Estimates, from a fitted model

ML-estimated formation enthalpy [eV atom⁻¹]
MnDy₃Ge₂ -0.78
technetium tetraiodide -0.24
Ga₂Na -0.16
NH₄GaS₂O₈ -1.32
Mn₂Ce -0.13
YCr₀.₈₁Fe₀.₁₉O₃ -3.12
Sn0.03N0.94W0.97 -0.26
PdCd₄Pt₂Rb₂ -0.30
Li2TiV2CuO9 -2.41
Cd2H2ZrS5 -0.84
LiH₂ClS -0.92
Yb₃GeH₉ -0.50
matlockite-type CeBrO -3.29
SbTeBr -0.33
Ag₈SiO₆ -0.73
Al₃O₄ -3.46
Re₄N₄ -0.07
TaTl₅O₅ -1.43
MgMn₄O₅ -2.24
TlNaSe₂ -0.66
cesium tetrachloroaurate(III) -1.09
SrP6O10 -2.31
arsenic monoxide -1.04
BiCr₂P₃Br₂O₁₁ -2.15